Properties predicted by machine learning for possibly hypothetical materials (not calculations)

[ML-r2SCAN meta-GGA] SnRuSe (#14): vibrational Helmholtz free energy at 1000 K = -403 meV per atom
[ML-r²SCAN+rVV10] K₃InS₃ (#12): vibrational Helmholtz free energy at 1000 K = -440 meV per atom
[ML-r2SCAN meta-GGA] RaBiBO₄ (#11): vibrational Helmholtz free energy at 1000 K = -247 meV per atom
[ML-r2SCAN meta-GGA] Mo2HfO8 (Pmn21): vibrational Helmholtz free energy at 1000 K = -243 meV per atom
[ML-r2SCAN meta-GGA] LiZnBr₃ (#62): vibrational Helmholtz free energy at 1000 K = -477 meV per atom
[ML-r2SCAN meta-GGA] MgFe₂RuC (#123): vibrational Helmholtz free energy at 1000 K = -271 meV per atom
[ML-r2SCAN meta-GGA] Fr2B10H10 (P6422): vibrational Helmholtz free energy at 1000 K = -16 meV per atom
[ML-r2SCAN meta-GGA] Nb₂CrSi (#100): vibrational Helmholtz free energy at 1000 K = -303 meV per atom
[ML-r2SCAN meta-GGA] orthorhombic perovskite NdGaO₃: vibrational Helmholtz free energy at 1000 K = -232 meV per atom
[ML-r²SCAN+rVV10] Mg2CdTe2S (Cmc21): vibrational Helmholtz free energy at 1000 K = -430 meV per atom
[ML-r2SCAN meta-GGA] ErNiAl2 (Cmcm): vibrational Helmholtz free energy at 1000 K = -342 meV per atom
[ML-r2SCAN meta-GGA] KBa(BH₄)₃ (#33): vibrational Helmholtz free energy at 1000 K = -4 meV per atom
[ML-r2SCAN meta-GGA] TlH₂AsO₃ (#33): vibrational Helmholtz free energy at 1000 K = -198 meV per atom
[ML-r2SCAN meta-GGA] LaPd (#221): vibrational Helmholtz free energy at 1000 K = -596 meV per atom
[ML-r²SCAN+rVV10] (ClO2)AsF4 (Cc): vibrational Helmholtz free energy at 1000 K = -272 meV per atom
[ML-r²SCAN+rVV10] Sr₃SnTe (#64): vibrational Helmholtz free energy at 1000 K = -543 meV per atom